Surrogate-model predictions

wurtzite-derived Mg2PN3(100) on cubic CdSe(110) by ML-predicted r2SCAN+rVV10 => ideal work of separation 0.6 J/m2
rhombohedral PtTe(0001) on β-WP2(010) by ML-predicted r2SCAN+rVV10 => ideal work of separation 0.5 J/m2